Estimates from a network trained on simulations (not calculations).

ML-r2SCAN with hybrid band edges run on interface between a-Zr₀.₇Sc₀.₃O₁.₈₅ and Ge (remark: a learned potential made the glass; this method failed a lab check) finished: electron tunneling barrier = 2.3 eV
ML-DFT (r2SCAN) run on amorphous Si64Al19Zr17 oxynitride with 10% N (remark: a learned potential made the glass) finished: DC dielectric constant = 6.8
ML-r2SCAN+rVV10 with HSE06 band edges run on Ca₃Ti₂O₇(100) (Cmc2₁)/MoSe₂(0001) (P6₃/mmc) stack finished: valence band lineup (Ca₃Ti₂O₇ measured from MoSe₂) = -0.4 eV
ML-r2SCAN+rVV10 run on TiN(001) on BaO(001) (rock salt structure) (remark: this method failed a lab check) finished: interfacial work of separation = 0.7 J/m2